Estimates from a network trained on simulations for materials that may not exist.

Task: estimate the ML-r2SCAN+rVV10 result for a film of perovskite GdGaO$_{3}$ (001) on rhombohedral MoS$_{2}$ (0001) (remark: this method failed a lab check).
Answer: work per unit area to separate the interface into two free surfaces 0.45 J/m²

Task: estimate the ML-r2SCAN+rVV10 result for a film of rock-salt MgO (100) on orthorhombic Bi$_{2}$TeO$_{6}$ (010) (remark: this method failed a lab check).
Answer: work per unit area to separate the interface into two free surfaces 1.14 J/m²

Q: What does ML-r2SCAN+rVV10 give for a film of tetragonal Sr$_{2}$ZnN$_{2}$ (001) on cubic YMg (111) (remark: this method failed a lab check)?
A: The work per unit area to separate the interface into two free surfaces is 1.93 J/m².

Q: What does ML-r2SCAN+rVV10 give for a film of L21 Co$_{2}$FeGa (100) on cubic Na$_{2}$S (110) (remark: this method failed a lab check)?
A: The work per unit area to separate the interface into two free surfaces is 1.03 J/m².